Machine-learning estimates for possibly hypothetical materials (not simulated directly).

orthorhombic Sc3PtN (Cmcm, orthorhombic), (130)-oriented surface
functional: ML-r2SCAN
workfunction: 3.48 eV

orthorhombic SnSe (Pnma, orthorhombic), gallium-on-tin substitution (GaSn)
functional: ML-DD-RSH-CAM
remark: further charges may be stable
(-/0) level relative to the valence band maximum: 0.29 eV